Estimates, from a fitted model

# ML-estimated electrical resistivity [μΩ-cm]; ML-estimated total thermal conductivity [W m⁻¹ K⁻¹]; ML-estimated bulk modulus [gigapascals]; ML-estimated Debye temperature [K]
K0.95Ni1.488Co0.372Se2 (I4/mmm) 206 2.62 36.0 194
TmMnB$_4$ (Pbam, no. 55) 61 18.3 207 737
Y$_2$Zr$_2$C$_3$ 59 19.4 136 494
SrHf3 78 9.8 54 187
Tm0.2Lu0.8Fe2Ge2 270 5.1 118 327
RbPt 44.4 14.9 29.2 129
CrMgGe (P6$_3$/mmc, no. 194) 205 4.53 71 341
Cr$_{1.8}$Mo$_{0.2}$AlC 94 13.5 156 626